Rough figures, taken from calculations and perturbed at random.

For a system consisting of H-terminated diamond (111) covered by Y3Si5 (remark: this method failed its lab check), the approximate r2SCAN with HSE06 band edges n-type SBH is about 4.42 eV.
Our approximate r2SCAN+rVV10 with HSE06 band edges estimate of the n-type SBH for Cmcm ZrSi2(010) on P4/nmm LaSF(001) (remark: this method failed a lab check: a barrier's change between two metals on one substrate) is -0.12 eV.
For a system consisting of Fd-3m Si (100) contacted by I4/mcm CuAl2 (101) (remark: this method failed a lab check: a barrier's change between two metals on one substrate), the approximate r2SCAN+rVV10 with HSE06 band edges n-type SBH is about 0.54 eV.
The short answer is that the approximate r2SCAN+rVV10 with HSE06 band edges n-type SBH for monolayer PbI2 on RuAl(110) (remark: the sheet didn't stay whole; this method failed a lab check: a barrier's change between two contacts, against spectra) is about 0.88 eV.
Evaluating the n-type SBH for ScCu on α-Ga2O3(0001) (remark: this method failed its lab check) with approximate r2SCAN with HSE06 band edges gives 0.3 eV.
In approximate r2SCAN with HSE06 band edges, the n-type SBH associated with 3C-SiC (001) covered by PtZn (remark: this method failed its lab check) is about 0.37 eV.
In this work, the n-type SBH for Pmc2_1 InGaN2 (100) [wurtzite (11-20)] contacted by I4/mmm Pt2Si (112) (remark: this method failed a lab check: a barrier's change between two metals on one substrate) at the approximate r2SCAN+rVV10 with HSE06 band edges level is about 0.2 eV.
The approximate r2SCAN with HSE06 band edges value of the n-type SBH for La2Ni3 on ZnO(000-1) (remark: this method failed its lab check) is 0.30 eV.
Using approximate r2SCAN with HSE06 band edges, we find that the n-type SBH for GaN (10-10) covered by LaZn (remark: this method failed its lab check) is about 0.77 eV.
The approximate r2SCAN with HSE06 band edges prediction for the n-type SBH of NiSi on N-terminated diamond(001) (remark: this method failed its lab check) is about 2.94 eV.
The approximate r2SCAN with HSE06 band edges prediction for the n-type SBH of Ru2Si on Si(111), with segregated Sc (remark: this method failed its lab check) is about 0.39 eV.
Result for V2AlC on β-Ga2O3(001) (remark: this method failed its lab check), approximate r2SCAN with HSE06 band edges level, n-type SBH: -0.01 eV.
Turning to Pna2_1 CdP2 (100) contacted by P6_3/mcm Ti5Si3 (10-10) (remark: this method failed a lab check: a barrier's change between two metals on one substrate), the approximate r2SCAN+rVV10 with HSE06 band edges n-type SBH amounts to 1.1 eV.
Estimated n-type SBH for AlP (001) covered by Zr (remark: this method failed a lab check: a barrier's change between two contacts on one III–V crystal; this method failed a lab check: a barrier's change between two nitrides or other such compounds on Si or Ge) (approximate r2SCAN with HSE06 band edges): 0.88 eV.
Our approximate r2SCAN+rVV10 with HSE06 band edges estimate of the n-type SBH for P-3m1 SnSe2 (0001) contacted by Fm-3m ZrN (100) (remark: this method failed a lab check: a barrier's change between two metals on one substrate) is about 0.57 eV.
Evaluating the n-type SBH for Pm-3m YAg(111) on R-3m Bi2Te3(0001) (remark: this method failed a lab check: a barrier's change between two metals on one substrate) with approximate r2SCAN+rVV10 with HSE06 band edges gives about -0.7 eV.
